| crystal | space group | method | C12 [GPa] |
|---|---|---|---|
| hexagonal PdTi6Sb2 | P-62m, hexagonal | ML-r²SCAN | 98 |
| CaMn8S16 | C2/m | ML-r²SCAN | 25 |
| orthorhombic NbHf2N | Pnna, orthorhombic | ML-r²SCAN | 120 |
| MgNi6As4 | P-6m2 | ML-r²SCAN | 130 |
| cubic Pt4LaSr | F-43m, cubic | ML-r²SCAN | 114 |
| MnFe4N | F-43m | ML-r²SCAN | 115 |
| tetragonal CuNi6Co | P4/mmm, tetragonal | ML-r²SCAN | 175 |
| triclinic ZrK2TeS2 | P-1, triclinic | ML-r2SCAN+rVV10 | 14 |
| monoclinic FeRhLaCaS6 | Pc, monoclinic | ML-r2SCAN+U | 52 |
| trigonal Ba3Sr13Co4Ge3Rh2 | P-3m1, trigonal | ML-r²SCAN | 15 |
| rhombohedral AuLi2Ge | R-3m, rhombohedral | ML-r²SCAN | 48 |
| triclinic C7H12B2O3 | P-1, triclinic | ML-r2SCAN+rVV10 | 9 |
| tetragonal InZrIr2 | I4/mmm, tetragonal | ML-r²SCAN | 170 |
| TaMo10 | C2/m | ML-r²SCAN | 169 |
| triclinic C7H8F2O2 | P-1, triclinic | ML-r2SCAN+rVV10 | 8 |
| Sr8Ag2In | C2/m | ML-r²SCAN | 13 |